Machine-learning estimates for materials that may not exist (not calculations):

ML-r²SCAN with HSE06 band edges gives Li vacancy in LiAgO (space group I4/mmm) (in the growth that favours it most) (remark: further charges may be stable) a formation energy with Fermi level in mid gap of 1.04 eV.
ML-r²SCAN+rVV10 with HSE06 band edges predicts that a mercury-on-indium antisite in HgInPS (space group No. 160) (in the growth that favours it most) (remark: further charges may be stable) has a formation energy with Fermi level in mid gap of 1.09 eV.